triclinic H9NSi3 (P-1, no. 2) was studied in ML-r²SCAN+rVV10 shifted to the HSE06 gap, where its direct absorption edge (α = 1 μm⁻¹) equals 5.94 eV. BaSnO3(100) with a NaCl(100) overlayer was studied in ML-r²SCAN+rVV10, where its potential step due to the interface dipole equals 0.18 eV.